Formula & Functional & Remark & ε_s \\
\hline
76.7HfO2·11.1La2O3·12.2ZrO2 glass & ML-DFT (r2SCAN) & a learned potential made the glass & 21 \\
In29Se71 glass & ML-DFT (r2SCAN) & a learned potential made the glass & 18 \\
Ta0.82Si0.18O2.033N0.251 glass & ML-DFT (r2SCAN) & a learned potential made the glass & 16 \\
Al18Te76H6 glass (2.381 g/cm3) & ML-DFT (r2SCAN) & a learned potential made the glass & 22 \\